Approximate values: calculated results with some random noise added.

The value we adopt for the approximate r2SCAN (VASP, relaxed) segregation energy relative to the bulk of gallium replacing silicon at site 9, surrounded by 3 Ti, 3 Ge and 1 Si, in an amorphous Ti0.50(Si,Ge)0.50 film contacting Si0.5Ge0.5 (sample 7) is about -0.81 eV.
Entry for rhombohedral MoS2 (0001) covered by InSe (0001) (P63/mmc): approximate r2SCAN+rVV10 with HSE06 band edges VBO (InSe relative to MoS2) = -0.06 eV.
At the approximate PBE0 level, the transition level ε(2+/2−) measured from the VBM for a nearest-neighbor Si_{Al}–Si_{Al} pair in corundum (alumina) is about 6.94 eV.
Going by approximate DFT-HSE06, the binding energy (positive if bound) for neutral pair from neutral constituents for Mg on Si's site next to P on Si's site in 4H-SiC (P63mc) should be about 3.4 eV.
The entry for a nearest-neighbor N_{P}–Cd_{Ga} pair in gallium phosphide records the approximate DFT-HSE06 binding energy (positive if bound) for neutral pair from neutral constituents as about 0.9 eV.
